LaSiBO5 [P31], (10-10) surface by ML-r2SCAN -> surface energy 0.95 J/m2
Cs2Te3 [Cmc2_1, orthorhombic], N_Te, at the allowed chemical potentials that minimize its formation energy by ML-r²SCAN+rVV10 with HSE06 band edges (remark: further charges may be stable) -> E_form (EF at midgap) 3.84 eV
amorphous silicon-antimony-tellurium (7 at.% Si, 8 at.% Sb and 85 at.% Te) by ML-r²SCAN+rVV10 (remark: a learned potential made the glass) -> density ρ 5.51 g/cm^3
Co2NiIr6Pd3S24 [P4mm, tetragonal] by ML-r2SCAN -> heat of formation -0.41 eV/atom
amorphous Ge43Se41Te16 by ML-r²SCAN with HSE06's shift (remark: a learned potential made the glass; this method failed a lab check) -> predicted optical band gap Eg from the Tauc plot 0.82 eV
a-Ta16.9La13.6P1.9O67.5 by ML-r²SCAN+rVV10 (remark: a learned potential made the glass) -> Young's modulus 81 GPa
Ge0.7Zr0.3O1.3/gallium nitride gate stack by ML-r²SCAN with hybrid band edges (remark: a learned potential made the glass; this method failed a lab check) -> CBO (Ge0.7Zr0.3O1.3 − GaN) 1.29 eV
TlCdGaF6 [Imma] by ML-r2SCAN -> valence-band hole effective mass 6.4 m₀
Li2Mn2Cl7 [C2/m, monoclinic] by ML-r²SCAN+U+rVV10 (remark: without LO-TO splitting) -> highest phonon wavenumber at q = 0 (without LO–TO splitting) 363 cm⁻¹
Cs2As3 [Fmmm], (011) surface by ML-r²SCAN+rVV10 -> surface energy 0.23 J/m2
amorphous germanium-selenium-sulfur (29 at.% Ge, 53 at.% Se and 18 at.% S) by ML-r2SCAN (remark: a learned potential made the glass) -> total dielectric constant (electronic + ionic) 7.19
K8CdZn7As8 [P-6m2], (21-30) surface by an ML model of the study of adsorption in HSE06+D4 (starting from r²SCAN's structures) -> E_ads(C) from HSE06+D4 4.40 eV
Sr6Gd4Zr3Mn3W4O36 [Cm] by ML-r²SCAN+U -> valence-band hole effective mass 3.5 m₀
Al2Ge2O7 [P2_1/c, monoclinic] by ML-HSE06 -> predicted band gap 5.54 eV
CsHoS2 [P6_3/mmc, hexagonal], (10-10)-oriented surface by ML-r²SCAN+rVV10 -> surface energy 0.58 J/m2
Ca10Ni5As4P6 [Pmc2_1, orthorhombic] by ML-r2SCAN -> predicted band gap 0.00 eV
amorphous germanium-selenium-sulfur (40 at.% Ge, 45 at.% Se and 15 at.% S) by ML-r²SCAN+D3 (remark: a learned potential made the glass) -> predicted band gap Eg excluding band-tail states 1.69 eV
Ba3Mn2HfO9 [P63/mmc] by ML-r²SCAN+U (remark: without LO-TO splitting) -> highest phonon wavenumber at q = 0 (without LO–TO splitting) 786 cm⁻¹
amorphous gallium-titanium-tellurium (25 at.% Ga, 18 at.% Ti and 57 at.% Te) by ML-r²SCAN+rVV10 (remark: a learned potential made the glass) -> density ρ 5.27 g/cm^3
Cs2HgGe [Cmcm] by ML-r2SCAN -> valence-band hole effective mass 1.28 m₀
amorphous Si54Al29Zr17 oxide by ML-r²SCAN+rVV10 (remark: a learned potential made the glass) -> Young's modulus 84 GPa
SrBi6O4(PO4)4 [P-1], Sc on Sr's site by ML-DD-RSH-CAM (remark: further charges may be stable) -> trap level Et − Ev (0/-) 5.37 eV
Ag3Ir2Sn [Fddd, orthorhombic], (110)-oriented surface by an ML model of the study of adsorption in HSE06 (starting from r²SCAN's structures) -> HSE06 ΔE_ads(H) -0.77 eV
Ni with In in solid solution (750 K) by ML-r2SCAN -> grain-boundary segregation free energy ΔG_seg -0.73 eV